Machine-learning estimates, not calculations

1. Si2N2O (space group Cmc21), hafnium–hafnium complex (Hf_Si–Hf_Si): ML-estimated HSE06 (remark: shallow levels aren't counted) transition level ε(−/2−) measured from the VBM 5.87 eV